A machine-learned model estimated all of the following values to approximate the stated functional; they are not calculations or measurements. Some random noise has been added.

The ML-r2SCAN number for the work of separation after relaxation of Ir(111) in contact with TaN(001) (rock salt structure) across an interface containing 0.13 ML of B (remark: not checked against measurements) is about 3.46 J/m2.
Turning to one Sc atom in an interstitial position at the La (fcc)/Ge(111) interface (remark: an idealized interface), the ML-r2SCAN interface segregation energy amounts to -3.5 eV.
For reference, the ML-HSE06 binding energy for α-Al2O3 containing a single Zn interstitial and N at a site normally held by O as nearest neighbours (remark: all defects neutral) is about 5.8 eV.
ML-HSE06 puts the pair stabilization energy (energy saved by combining two neutral defects into a neutral complex) for the N-on-Te substitution in the first coordination shell of one S atom in place of a host Te atom in zinc-blende ZnTe at 0.37 eV.
The ML-HSE06 number for the pair dissociation energy (energy needed to split the neutral pair into isolated neutral defects) of C occupying one O site and Mn at an interstitial site on neighbouring sites in α-Al2O3 is 6.00 eV.
ML-r2SCAN+rVV10 puts the relaxed adhesion energy (work per area to split the interface, minimized over which surface keeps the impurity) for the Ag(111)/Al-ended 211 MAX-type Ti2AlC(0001) stack with S at a coverage of 0.89 ML between the layers (remark: this method has passed no lab check, and failed one on pairs that react) at about 0.9 J/m2.
[ML-HSE06] The association energy (energy released on pairing, with all species neutral) for the first-neighbour pair formed by the Ta-on-Ge substitution and one Zr atom in place of a host Ge atom in Ge is about 1.8 eV.
Question: For Ga2O3(100) (β-gallia structure) covered first with 0.88 ML of Si and then with Os(0001) (remark: this method failed a lab check: a work of adhesion's change between two substrates), what is the separation energy per unit area (after relaxation, impurity kept on the side that minimizes the energy) in ML-r2SCAN+rVV10? Answer: 0.6 J/m².
Note that the ML-HSE06 neutral-pair binding energy (positive when the pair is more stable than its separate neutral parts) for a complex of an interstitial Cl atom and P occupying one O site at nearest-neighbour separation in Cu2O (Pn-3m) is 0.8 eV.
Next is a layer of Rh(111) on a substrate of LaAlO3(10-10) (rhombohedral perovskite structure) with 8.6e14 C atoms per square centimetre sandwiched between them (remark: this method failed a lab check: a work of adhesion's change between two substrates), where ML-r2SCAN+rVV10 puts the relaxed separation work at 1.0 J/m².
For the As-on-Si substitution at the buried interface of ZrW2-covered Si(001) (remark: an idealized interface), the ML-r2SCAN segregation energy is -0.53 eV.
When the In(101)/β-YF3-type YF3(010) stack with S at 0.73 monolayer coverage between the layers (remark: not checked against measurements) is treated with ML-r2SCAN, the relaxed work of separation is about 0.1 J/m2.
